Surrogate-model predictions

Task: estimate the ML-HSE06 result for B substituting for Si paired with the I_O substitutional defect at nearest-neighbour distance in low quartz (SiO2) (remark: shallow levels aren't counted).
Answer: ε(+2/+1) measured down from the conduction band edge 7.08 eV

Task: estimate the surrogate HSE06 result for Zr substituting for Sn and an extra Sn atom between lattice sites on neighbouring sites in rutile SnO2 (remark: shallow levels aren't counted).
Answer: depth of the +4/+2 level below the CBM 0.77 eV

Q: What does surrogate HSE06 give for a complex of Mg substituting for Si and the Mn interstitial at nearest-neighbour separation in β-Si3N4 (remark: shallow levels aren't counted)?
A: The energy of the 0/-1 transition below the conduction band bottom is 2.77 eV.

Task: estimate the surrogate HSE06 result for a complex of C in place of one Hf atom and substitutional Si on the O sublattice in HfSiO4 (space group I41/amd) (remark: shallow levels aren't counted).
Answer: transition level below conduction band (-4/-5) 0.31 eV

Task: estimate the ML-estimated HSE06 result for a Ge_Si substitution paired with a H_i interstitial in 4H-SiC (remark: shallow levels aren't counted).
Answer: CBM-referenced depth of ε(+1/-1) 1.29 eV

Task: estimate the ML-estimated HSE06 result for C on Si's site next to Ta on Si's site in zinc-blende SiGe (space group F-43m) (an ordered alloy) (remark: shallow levels aren't counted).
Answer: 0/-1 level below the conduction band minimum 0.06 eV

Task: estimate the ML-HSE06 result for Ga on the Si sublattice and Pd at a site normally held by Si on neighbouring sites in Si-I (remark: shallow levels aren't counted).
Answer: +1/0 level below the conduction band minimum 0.69 eV

Task: estimate the ML-HSE06 result for a complex of Sc in place of one Ti atom and Y on the Ti site in anatase TiO2 (remark: shallow levels aren't counted).
Answer: depth of the 0/-2 level below the CBM 2.48 eV

Task: estimate the ML-HSE06 result for the N_O-Fe_i complex in cubic In2O3 (remark: shallow levels aren't counted).
Answer: +4/+3 thermodynamic level below the CBM 1.97 eV

Q: What does surrogate HSE06 give for Mg substituting for Al paired with Be at an interstitial site at nearest-neighbour distance in rhombohedral LaAlO3 (remark: shallow levels aren't counted)?
A: The +1/-1 transition level relative to the CBM (downward) is 0.47 eV.

Q: What does ML-predicted HSE06 give for a single W atom replacing Zr next to Ta occupying one Zr site in monoclinic ZrO2 (remark: shallow levels aren't counted)?
A: The distance of the -1/-2 level below the conduction band is 0 eV.

Q: What does surrogate HSE06 give for Sn substituting for Al paired with a Ti atom occupying an Al site in wurtzite AlN (remark: shallow levels aren't counted)?
A: The transition level below conduction band (-1/-2) is 0.18 eV.

Q: What does ML-estimated HSE06 give for Ge on Al's site next to Li on Al's site in sapphire (Al2O3) (remark: shallow levels aren't counted)?
A: The E_C − ε(-1/-3) is 1.59 eV.

Task: estimate the surrogate HSE06 result for a single Ru atom replacing C in the first coordination shell of Si substituting for C in diamond (remark: shallow levels aren't counted).
Answer: 0/-1 thermodynamic level below the CBM 0.85 eV